Machine-learning estimates, not calculations

We ran ML-predicted HSE06 on the (Li(Ga) + Ge(In)) complex in monoclinic indium gallium zinc oxide (InGaZnO4) [P2/m, no. 10] (long-range-ordered alloy) (remark: shallow levels aren't counted) and found that its (2+/+) CTL above the VBM is 0.05 eV.
We ran ML-HSE06 on the (Mn(i) + Ga(i)) complex in gallium mononitride (GaN) (remark: shallow levels aren't counted) and found that its (+/0) CTL above the VBM is 3.02 eV.
When the (Fe(i) + C(i)) complex in beta-gallium sesquioxide [C2/m, no. 12] is calculated with estimated HSE06 (remark: shallow levels aren't counted), the (4+/3+) CTL above the VBM is 1.47 eV.
When the (Be(Zr) + B(Zr)) complex in monoclinic zirconium(IV) oxide [P21/c, no. 14] is calculated with ML-estimated HSE06 (remark: shallow levels aren't counted), the (2+/+) CTL above the VBM is 0.61 eV.
When Au on Si's site next to W on Si's site in diamond cubic Si [Fd-3m] is calculated with estimated HSE06, the association energy ((Au(Si)-W(Si))^+ from Au(Si)^0 + W(Si)^+, positive = bound) is 1.6 eV.
When the (Be(i) + V(O)) complex in magnesium monoxide (MgO) is calculated with ML-predicted HSE06 (remark: shallow levels aren't counted), the (4+/2+) CTL below the CBM is 5.12 eV.
We ran ML-estimated HSE06 on the (Ni(Si) + In(Si)) complex in 4H-carborundum (remark: shallow levels aren't counted) and found that its (+/0) CTL above the VBM is 0.14 eV.
When the (Nb(Si) + Ag(Si)) complex in sinoite (disilicon dinitride oxide) is calculated with ML-HSE06 (remark: shallow levels aren't counted), the (3-/4-) CTL above the VBM is 5.99 eV.
We ran surrogate HSE06 on the (K(Ga) + Ga(Sb)) complex in gallium(III) antimonide (GaSb) and found that its association energy ((Ga(Sb)-K(Ga))^- from Ga(Sb)^- + K(Ga)^0, positive = bound) is 0.89 eV.
When the (Cr(i) + F(O)) complex in bixbyite diindium trioxide is calculated with surrogate HSE06, the association energy ((F(O)-Cr(i))^4+ from F(O)^+ + Cr(i)^3+, positive = bound) is -1.07 eV.
When Mg on C's site next to interstitial F in C [Fd-3m] is calculated with ML-HSE06, the association energy ((Mg(C)-F(i))^- from Mg(C)^0 + F(i)^-, positive = bound) is 2.72 eV.
We ran estimated HSE06 on the (C(i) + Nb(Mo)) complex in 2H-moly disulfide [P63/mmc, no. 194] and found that its association energy (neutral defects, positive = bound) is 1.59 eV.
When the (P(Si) + As(Ge)) complex in zincblende Si0.5Ge0.5 (long-range-ordered alloy) is calculated with ML-predicted HSE06, the association energy ((As(Ge)-P(Si))^0 from As(Ge)^+ + P(Si)^+ + 2 e⁻, positive = bound) is 0.44 eV.
We ran ML-HSE06 on a defect pair of interstitial vanadium and an O self-interstitial in alpha-quartz silicon(IV) oxide [P3221, no. 154] (remark: shallow levels aren't counted) and found that its (0/-) CTL above the VBM is 4.6 eV.
When the (Mn(W) + Ga(W)) complex in 2H-tungsten(IV) selenide [P63/mmc, no. 194] is calculated with ML-HSE06 (remark: shallow levels aren't counted), the (0/-) CTL below the CBM is 1.1 eV.
When the (Li(i) + K(i)) complex in monoclinic hafnium(IV) oxide is calculated with ML-estimated HSE06, the association energy ((K(i)-Li(i))^2+ from K(i)^+ + Li(i)^+, positive = bound) is -0.08 eV.
When Sn migration by the interstitial mechanism in Y3Al5O12 [Ia-3d] (garnet, charge +4) is calculated with ML-estimated r2SCAN, the migration barrier is 1.67 eV.
When interstitial S diffusion in rhombohedral lithium metatantalate (LiTaO3) [R3c, no. 161] (rhombohedral, -2 charge state) is calculated with ML-predicted HSE06, the migration barrier is 1.08 eV.
We ran ML-predicted HSE06 on F migration by the vacancy mechanism in ZnTe [F-43m] (zinc-blende, on Te's site, paired with a vacancy of Te, charge +1) and found that its migration barrier is 1.92 eV.
When the As–vacancy pair moving on the O sublattice in tetragonal titanium(IV) oxide (TiO2) [I41/amd, no. 141] (anatase, -1 charge state) is calculated with ML-r2SCAN, the migration barrier is 2.84 eV.
We ran ML-r2SCAN on interstitial Pd diffusion in hexagonal tungsten(IV) sulfide (WS2) [P63/mmc, no. 194] (bulk 2H, +2 charge state) and found that its migration barrier is 1.03 eV.
We ran surrogate r2SCAN on the Ga–vacancy pair moving on the F sublattice in cubic calcium difluoride (CaF2) [Fm-3m, no. 225] (fluorite-type, -1 charge state) and found that its migration barrier is 2.44 eV.
When the (As(i) + V(Ga)) complex in gallium monoarsenide (GaAs) is calculated with ML-HSE06, the association energy (neutral defects, positive = bound) is 3.06 eV.
We ran ML-r2SCAN on Si migration by the interstitial mechanism in Cu2O [Pn-3m] (cuprite, charge +2) and found that its migration barrier is 0.78 eV.